Neural-network predictions for materials that may not exist

## Co3Si9PPd2 (P-1)
ML-r2SCAN meta-GGA results
remark: without LO-TO splitting
highest phonon wavenumber at q = 0 (without LO–TO splitting): 452 cm-1

## La5Ru2Sb (I4/mcm)
ML-r2SCAN meta-GGA results
plasma frequency: 2.3 eV

## Nd2O2Se(01-11) [P-3m1] on top of ZrS2(0001) [P-3m1]
ML-r²SCAN+rVV10 with HSE06 band edges results
remark: 4f levels left out
valence band offset ΔEv (positive if lower in ZrS2): 1.2 eV

## La3TiO4Cl5 (Pnma), O vacancy diffusion, ion charge: -2, path: the easiest
ML-HSE06 on a learned potential's paths results
diffusion energy barrier: 0.6 eV

## alpha-tantalum, dilute Mn solute
ML-r2SCAN meta-GGA results
enthalpy of dissolution of the solute from its elemental form: 0.3 eV

## NdCuS2 (P4/nmm), (110)-oriented surface
ML-r2SCAN meta-GGA results
surface energy per unit area: 0.6 J/m^2

## Cs5CuAs2 (P6_3/mmc)
ML-HSE06 hybrid DFT results
electronic dielectric constant: 5.9

## amorphous Cu44Zr49W7
ML-r2SCAN meta-GGA results
remark: a learned potential made the glass; the modulus is about 15% above a fully relaxed glass's
Young's modulus: 80 GPa

## C20H14Te2 (C2/c)
ML-r²SCAN+rVV10 results
predicted bandgap energy: 2.5 eV

## Ba3Be2Cd3Ru2O14 (P4mm), (001)-oriented surface
ML-r2SCAN meta-GGA results
work function φ: 4.5 eV

## AlBS3 (Cc)
ML-r²SCAN+rVV10 results
effective mass of holes: 1.3 m₀

## Pt8Pb (I4/mmm)
ML-r2SCAN meta-GGA results
enthalpy of formation: 0.0 eV per atom

## SrTiF6 (R-3)
ML-r2SCAN meta-GGA results
average electron effective mass: 23 m₀

## La2O3 (P-3m1), Mg on La's site
ML-PBE0 results
remark: further charges may be stable
(1-/0) defect level above the top of the valence band: 1.1 eV

## β-In0.25Ga1.75O3/β-In0.5Ga1.5O3 on β-Ga2O3(−201)
an ML model of a dielectric-dependent hybrid with spin–orbit coupling results
remark: this method failed a lab check
conduction band offset ΔEc (positive if lower in β-In0.25Ga1.75O3): -0.1 eV

## TiPt8 contact to H-terminated diamond(110)
ML-r²SCAN with HSE06 band edges results
remark: this method failed a lab check
electron Schottky barrier: 4.9 eV